{"compound": "In7O3N5", "space_group": "R3m", "method": "ML-r²SCAN", "formation energy from the elements [eV/atom]": -0.58}
{"compound": "orthorhombic perovskite NdVO3", "method": "ML-r²SCAN+U", "remark": "without LO-TO splitting", "maximum zone-center phonon frequency (no LO-TO splitting) [cm^-1]": 681}
{"compound": "monolayer ZrNCl on ZrC(100)", "method": "ML-r²SCAN+rVV10 with HSE06 band edges", "remark": "this method failed a lab check", "electron Schottky barrier [eV]": 0.05}
{"compound": "C13H11Cl3O2", "space_group": "P-1", "method": "ML-r²SCAN+rVV10", "formation energy from the elements [eV/atom]": -0.19}